Estimated by a model fitted to DFT

* monoclinic HfO2, nearest-neighbor pair of phosphorus in place of one oxygen atom and a barium atom occupying a hafnium site: estimated HSE06 stabilization energy of the pair in Ba_Hf(0) + P_O(+5) → Ba_Hf–P_O(+5) 3.99 eV
* α-Al2O3, Fe at an interstitial site and P on the Al sublattice side by side: ML-predicted HSE06 binding energy of the complex formed via P_Al(+2) + Fe_i(0) → P_Al–Fe_i(+2) 0.92 eV
* Si2N2O in Cmc21, I_N-Zn_Si complex: ML-predicted HSE06 binding energy (positive if they attract) (I_N(0) + Zn_Si(-2) → I_N–Zn_Si(-2)) 1 eV
* zinc-blende GaSb, Si at a Ga site paired with a Ni_i interstitial: ML-estimated HSE06 binding energy when E_F lies at the valence band's top 0.06 eV
* diamond-cubic Ge, S on Ge's site next to Te on Ge's site: ML-predicted HSE06 binding energy for E_F pinned at mid-gap 1.39 eV
* hexagonal GaN, Se_N-N_i pair: surrogate HSE06 binding energy of the complex formed via Se_N(+1) + N_i(+3) → Se_N–N_i(+4) -2.01 eV
* zinc-blende BAs, carbon substituting for boron paired with an extra, interstitial chlorine atom: estimated HSE06 binding energy evaluated at the conduction band's bottom 0.77 eV
* anatase TiO2 in I41/amd, Si_Ti-Si_Ti pair: estimated HSE06 defect-pair binding energy for Si_Ti(0) + Si_Ti(0) → Si_Ti–Si_Ti(0) 0.28 eV